These calculated values have been blurred a little, so none is exact

Compound & Space group & Case & Method & Remark & Result \\
\hline
hcp titanium & - & diffusion of the Cr$_\text{Ti}$-v$_\text{Ti}$ complex & approximate r²SCAN & - & barrier to migration along the (0 0 1) plane 1.16 eV \\
SrTiO3 & I4/mcm & Ar migration by the interstitial mechanism, tetragonal, charge 0 & approximate HSE06 & - & barrier to migration along the (1 $\bar{1}$ 0) plane 1.15 eV \\
diamond-cubic germanium & - & Ti interstitial migration, 1+ charge state, unpaired electrons: 3 & approximate r²SCAN & - & 3D migration barrier 1.67 eV \\
polar orthorhombic hafnium oxide & - & diffusion of the Nb$_\text{Hf}$-v$_\text{Hf}$ complex, 3- charge state & approximate r²SCAN & The r2SCAN search in the smaller supercell gave a path whose top lies 0.3 eV above this path's highest saddle in that same cell & E$_{m}$ along [0 0 1] 2.36 eV \\
4H-silicon carbide & - & Na interstitial migration, 1+ charge state & approximate r²SCAN & - & barrier to migration along the (0 0 1) plane 2.86 eV \\
β-silicon nitride & - & As interstitial migration, 1+ charge state & approximate r²SCAN & - & E$_{m}$ along [0 0 1] 0.03 eV \\
HfZrO4 & Pc & Pt migration by the interstitial mechanism, ordered ferroelectric, charge +2 & approximate r²SCAN & - & E$_{m}$ along [1 0 0] 2.07 eV \\
Al2O3 & C2/m & Ge migration by the interstitial mechanism, θ-phase, charge +4 & approximate r²SCAN & In r2SCAN a form with the displaced host atom further from the guest, or the host further rearranged, lies up to 0.2 eV below the lowest compact form & E$_{m}$ along [0 1 0] 1.61 eV \\